Approximate values from a learned model for real and hypothetical materials (not first-principles results):

ML-HSE06 hybrid DFT run on Rb3Al2(NO2)F10 (Pmm2) finished: estimated bandgap = 5.03 eV
ML-HSE06 hybrid DFT run on Sn2Mo15O19 (P63/m) finished: estimated bandgap = 0.57 eV
ML-HSE06 hybrid DFT run on InNbF₈ (Pmmm) finished: estimated bandgap = 6.40 eV
ML-HSE06+D3 run on Cs₄Ga₂S₅ (P1̄) finished: estimated bandgap = 3.89 eV
ML-DD-r2SCANH run on MgNiB₂₀O₃₂ (Pc) finished: estimated bandgap = 7.95 eV
ML-HSE06 hybrid DFT run on NaIn₁₁Sb₆ (P4/nmm) finished: estimated bandgap = 0.00 eV
ML-HSE06 hybrid DFT run on C₈H₁₄Cl₄CuN₄O₂ (P1̄) finished: estimated bandgap = 3.16 eV
ML-HSE06 hybrid DFT run on Ga₂NbF₈ (C2/m) finished: estimated bandgap = 1.63 eV
ML-HSE06 hybrid DFT run on Y₂CuHfO₆ (Pbcn) finished: estimated bandgap = 3.51 eV
ML-HSE06 hybrid DFT run on Nb9V5Ge6Mo10 (P-6) finished: estimated bandgap = 0.00 eV
ML-HSE06 hybrid DFT run on Sb₂₄V₂O₄₁ (C2) finished: estimated bandgap = 3.36 eV
ML-DD-RSH-CAM with spin-orbit coupling run on BaZnGeWO6 (R3m) finished: estimated bandgap = 3.86 eV
ML-HSE06 hybrid DFT run on CsAuC2 (P4/mmm) finished: estimated bandgap = 2.85 eV
ML-HSE06 hybrid DFT run on Zr3SbN3 (P63/mcm) finished: estimated bandgap = 0.00 eV
ML-HSE06 hybrid DFT run on Mg₂NbO₃(PO₄) (Cm) finished: estimated bandgap = 5.43 eV
ML-HSE06 hybrid DFT run on SnYbCl₄ (Cmmm) finished: estimated bandgap = 1.93 eV
ML-DD-r2SCANH with spin-orbit coupling run on YGa₈V₇O₂₄ (Imm2) finished: estimated bandgap = 2.80 eV
ML-HSE06 hybrid DFT run on SbP₂Cl₁₅ (Pbcn) finished: estimated bandgap = 3.24 eV
ML-HSE06 hybrid DFT run on Cu₂SnV₃(AsO₄)₆ (P1) finished: estimated bandgap = 1.14 eV
ML-DD-r2SCANH with spin-orbit coupling run on BaY2S4 (Pnma) finished: estimated bandgap = 3.24 eV
ML-PBE0 run on Ag₈Ga(BC₄N₄)₇(CN)₄ (Cm) finished: estimated bandgap = 5.74 eV
ML-HSE06 hybrid DFT run on TlSi₃As₃ (P6₃/m) finished: estimated bandgap = 0.86 eV
ML-HSE06 hybrid DFT run on Li₂PbMgO₄ (Pmn2₁) finished: estimated bandgap = 2.96 eV
ML-HSE06 hybrid DFT run on Si₂MoS₃O₁₆ (I4/m) finished: estimated bandgap = 3.34 eV
ML-HSE06 hybrid DFT run on La₅GaSe₄ (I4/m) finished: estimated bandgap = 0.00 eV
ML-HSE06 hybrid DFT run on Li₂Ag₂SeS (Pnma) finished: estimated bandgap = 1.96 eV
ML-HSE06 hybrid DFT run on SrTbON (Pca2₁) (remark: 4f levels left out) finished: estimated bandgap = 2.54 eV
ML-HSE06 hybrid DFT run on La2GeTe4 (Cmcm) finished: estimated bandgap = 0.83 eV
ML-HSE06 hybrid DFT run on Li3AuCdS3 (P-1) finished: estimated bandgap = 3.13 eV
ML-HSE06 hybrid DFT run on Pb(NH3)2Br2 (P-1) finished: estimated bandgap = 3.91 eV
ML-HSE06 hybrid DFT run on Sr₄Ge₂Sb₂PbSe₇ (I222) finished: estimated bandgap = 1.21 eV
ML-HSE06 hybrid DFT run on La₃Dy₉In₂₀O₄₈ (I4cm) (remark: 4f levels left out) finished: estimated bandgap = 3.24 eV